{"formula": "bilayer of MoAsI3", "xc": "ML-r²SCAN+rVV10", "remark": "this method failed a lab check", "energy per unit area required to separate the layers [J m⁻²]": 0.231}
{"formula": "bilayer of HgAsSe3", "xc": "ML-r²SCAN+rVV10", "remark": "this method failed a lab check", "energy per unit area required to separate the layers [J m⁻²]": 0.293}